Task: estimate the ML-r2SCAN meta-GGA result for TaPt<sub>6</sub>Pd<sub>5</sub> intermetallic (Cmmm).
Answer: electronic density of states N(E<sub>F</sub>) with SO coupling 1.04 per eV per atom

Task: estimate the ML-r2SCAN meta-GGA result for WFe<sub>14</sub>Ni intermetallic (P4/mmm).
Answer: electronic density of states N(E<sub>F</sub>) with SO coupling 0.579 per eV per atom

Task: estimate the ML-r2SCAN meta-GGA result for W<sub>2</sub>AlZn<sub>3</sub> intermetallic (P4mm).
Answer: electronic density of states N(E<sub>F</sub>) with SO coupling 0.283 per eV per atom

Task: estimate the ML-r2SCAN meta-GGA result for Sr<sub>2</sub>RhNi intermetallic (Amm2).
Answer: electronic density of states N(E<sub>F</sub>) with SO coupling 0.532 per eV per atom

Task: estimate the ML-r2SCAN meta-GGA result for Sc<sub>5</sub>Mn<sub>2</sub>Hf intermetallic (I4/mmm).
Answer: electronic density of states N(E<sub>F</sub>) with SO coupling 0.99 per eV per atom

Task: estimate the ML-r2SCAN meta-GGA result for Rh<sub>3</sub>SePt<sub>4</sub> (I4/mmm).
Answer: electronic density of states N(E<sub>F</sub>) with SO coupling 1.14 per eV per atom

Q: What does ML-r2SCAN meta-GGA give for CrRh3Ir12 (P4/mmm)?
A: The electronic density of states N(E<sub>F</sub>) with SO coupling is 0.93 per eV per atom.

Q: What does ML-r2SCAN meta-GGA give for ScTa<sub>3</sub>IrS<sub>3</sub> (scandium tantalum iridium sulfide) (I-4m2)?
A: The electronic density of states N(E<sub>F</sub>) with SO coupling is 0.406 per eV per atom.

Q: What does ML-r2SCAN meta-GGA give for monoclinic Y₂In₂ErHf₃ (Pm, No. 6)?
A: The electronic density of states N(E<sub>F</sub>) with SO coupling is 0.73 per eV per atom.

Task: estimate the ML-r2SCAN meta-GGA result for HgBi2Ti3 (C2/m).
Answer: electronic density of states N(E<sub>F</sub>) with SO coupling 0.566 per eV per atom

Q: What does ML-r2SCAN meta-GGA give for Co<sub>2</sub>Ga<sub>3</sub>Sb (cobalt gallium antimonide) (Cmcm)?
A: The electronic density of states N(E<sub>F</sub>) with SO coupling is 0.406 per eV per atom.

Task: estimate the ML-r2SCAN meta-GGA result for Nb2Cr3Si (R-3m).
Answer: electronic density of states N(E<sub>F</sub>) with SO coupling 0.380 per eV per atom

Task: estimate the ML-r2SCAN+rVV10 result for Tm3SnAs6S3 (P4/nmm).
Answer: electronic density of states N(E<sub>F</sub>) with SO coupling 0.158 per eV per atom

Q: What does ML-r2SCAN meta-GGA give for CaZnTe<sub>3</sub>Pt<sub>11</sub> (P-43m)?
A: The electronic density of states N(E<sub>F</sub>) with SO coupling is 0.585 per eV per atom.

Task: estimate the ML-r2SCAN meta-GGA result for V<sub>4</sub>In<sub>6</sub>Rh<sub>27</sub>W<sub>5</sub>Au<sub>18</sub> (P4mm).
Answer: electronic density of states N(E<sub>F</sub>) with SO coupling 0.503 per eV per atom

Q: What does ML-r2SCAN+U give for Ba2NiIr3O12 (C2/m)?
A: The electronic density of states N(E<sub>F</sub>) with SO coupling is 0.361 per eV per atom.